According to ML-r2SCAN and r2SCAN+rVV10, KPrSe$_2$ (R-3m) has a high-frequency dielectric constant ε$_∞$ of 5.17.
At the ML-HSE06 level, Lu$_2$HfSnS$_6$ (Pm) shows a high-frequency dielectric constant ε$_∞$ of 7.07.